Surrogate-model predictions

surrogate r2SCAN+rVV10 run on Fm-3m ScN(100) on P212121 BeO2H2(001) finished: work of separation = 0.79 J/m²
surrogate r2SCAN+rVV10 run on Fm-3m LaS(100) on I-42m V3S(110) finished: work of separation = 1.88 J/m²
surrogate r2SCAN+rVV10 run on film of cubic Co2MnGa(100) on cubic Co2MnSi(111) finished: work of separation = 4.81 J/m²
surrogate r2SCAN+rVV10 run on Cmcm HfSi2(001) on Ibam SiS2(100) (remark: this method failed a lab check: work of separation) finished: work of separation = 0.33 J/m²
surrogate r2SCAN+rVV10 run on film of trigonal CaMg2As2(0001) on hexagonal ZnS(0001)A finished: work of separation = 0.46 J/m²
surrogate r2SCAN+rVV10 run on film of cubic ZrMo2(110) on orthorhombic GdAlO3(100) (remark: this method failed a lab check: work of separation) finished: work of separation = 2.46 J/m²
surrogate r2SCAN+rVV10 run on Sn(100) on Y-ended YB2(11−21) (aluminium diboride structure) (remark: this method has passed no lab check, and failed one on pairs that react) finished: work of separation = 1.86 J/m²
surrogate r2SCAN+rVV10 run on film of bcc Nb(110) on orthorhombic V3B4(112) finished: work of separation = 5.2 J/m²
surrogate r2SCAN+rVV10 run on film of cubic TbNiSb(110) on cubic Cs2GeF6(110) finished: work of separation = 0.83 J/m²
surrogate r2SCAN+rVV10 run on Pm-3m LaZn(110) on P42/mnm ZnF2(100) (remark: this method failed a lab check: work of separation) finished: work of separation = 2.45 J/m²
surrogate r2SCAN+rVV10 run on film of cubic PtP2(110) on perovskite LaRhO3(100) finished: work of separation = 2.5 J/m²
surrogate r2SCAN+rVV10 run on film of tetragonal VNi3(101) on fluorite-type NiSi2(111) finished: work of separation = 4.72 J/m²
surrogate r2SCAN+rVV10 run on Pmmn TaNi3(001) on Pnma LaAsTe(100) (remark: this method failed a lab check: work of separation) finished: work of separation = 2.25 J/m²
surrogate r2SCAN+rVV10 run on film of orthorhombic Pd3S(001) on β-KBiS2(11-20) (remark: this method failed a lab check: work of separation) finished: work of separation = 1.22 J/m²
surrogate r2SCAN+rVV10 run on film of bcc Li(100) on tetragonal Mo5Ge3(100) finished: work of separation = 2.09 J/m²
surrogate r2SCAN+rVV10 run on film of tetragonal LuVO4(100) on hexagonal CdS(10-10) finished: work of separation = 0.4 J/m²
surrogate r2SCAN+rVV10 run on film of WC-type ZrTe(10-10) on fcc Cu(100) finished: work of separation = 1.25 J/m²
surrogate r2SCAN+rVV10 run on film of cubic CoGa(110) on hexagonal Mg(0001) finished: work of separation = 2.04 J/m²
surrogate r2SCAN+rVV10 run on film of hexagonal La(0001) on monoclinic Hf2Te(001) finished: work of separation = 1.66 J/m²
surrogate r2SCAN+rVV10 run on film of monoclinic YTaO4(001) on orthorhombic LiB3O5(210) finished: work of separation = 1.33 J/m²
surrogate r2SCAN+rVV10 run on Cmcm YGe(010) on P-3m1 Ni2In3(01-11) finished: work of separation = 1.82 J/m²
surrogate r2SCAN+rVV10 run on film of hexagonal Y5Ge3(10-10) on monoclinic CuAl(11-2) finished: work of separation = 2.84 J/m²
surrogate r2SCAN+rVV10 run on film of CsCl-type YbIn(110) on tetragonal Sr2TiO4(001) (remark: this method failed a lab check: work of separation) finished: work of separation = 0.84 J/m²
surrogate r2SCAN+rVV10 run on film of fcc Cu(110) on monoclinic Ta2Se3(10-1) finished: work of separation = 1.27 J/m²
surrogate r2SCAN+rVV10 run on P63/mmc NbSe2(0001) on Fd-3m MgRh2O4(111) (remark: this method failed a lab check: work of separation) finished: work of separation = 1.51 J/m²
surrogate r2SCAN+rVV10 run on film of δ-Ni2Si(001) on tetragonal TiGa3(112) finished: work of separation = 3.19 J/m²
surrogate r2SCAN+rVV10 run on film of trigonal Ti3O(0001) on cubic LaNi2(111) finished: work of separation = 3.08 J/m²
surrogate r2SCAN+rVV10 run on film of orthorhombic ScSi(010) on orthorhombic SrSn(010) finished: work of separation = 0.92 J/m²
surrogate r2SCAN+rVV10 run on P63mc CdS(10-10) on P4/nmm Bi2OS2(001) finished: work of separation = 0.41 J/m²
surrogate r2SCAN+rVV10 run on film of tetragonal NbP(001) on hexagonal Nb2AlC(10-10) finished: work of separation = 2.97 J/m²
surrogate r2SCAN+rVV10 run on film of TaN(11-20) (P-6m2) on α-AlAsO4(01-12) (remark: this method failed a lab check: work of separation) finished: work of separation = 2.5 J/m²
surrogate r2SCAN+rVV10 run on film of cubic TmMg(100) on NaCl-type ThGe(100) finished: work of separation = 2.13 J/m²